Learned estimates of DFT results for known or invented materials:

With ML-r2SCAN+rVV10, we obtain for Pm-3n Nb3Te(111) on P21/c PrCuS2(001) (remark: this method failed a lab check) a work of separation of 2.4 J/m2.

Calculations on 4H SiC(11-20) on P42/nmc HfO2(001) with ML-r2SCAN+rVV10 (remark: this method failed a lab check) yield a work of separation of 3.4 J/m2.

With ML-r2SCAN+rVV10, we obtain for tetragonal BaTiO3(100) covered by tetragonal Ba4Sb2O(001) (remark: this method failed a lab check) a work of separation of 1.2 J/m2.

Calculations on tetragonal InGaAs2(001) [zincblende (100)] covered by tetragonal YPO4(100) with ML-r2SCAN+rVV10 (remark: this method failed a lab check) yield a work of separation of 0.5 J/m2.

With ML-r2SCAN+rVV10, we obtain for P63mc GaN(11-20) on Ibam SiS2(110), fit 2 (remark: this method failed a lab check) a work of separation of 0.3 J/m2.

Calculations on triclinic HfZrO4(001) [baddeleyite (001)] covered by L12 Ni3Si(100) with ML-r2SCAN+rVV10 (remark: this method failed a lab check) yield a work of separation of 2.2 J/m2.

Calculations on P-4m2 AlGaAs2(100) [zincblende (110)] on C2/c Nb2O5(100) with ML-r2SCAN+rVV10 (remark: this method failed a lab check) yield a work of separation of 0.7 J/m2.

Calculations on monoclinic HfZrO4(102) [ferroelectric hafnia (210)] covered by orthorhombic MgSiN2(010) with ML-r2SCAN+rVV10 (remark: this method failed a lab check) yield a work of separation of 2.1 J/m2.